Rough figures, taken from calculations and perturbed at random

β-Ga2O3, substitutional Zr on the Ga site and a single O vacancy on neighbouring sites by approximate HSE06 => fixed-charge binding energy (q = +1) -0.42 eV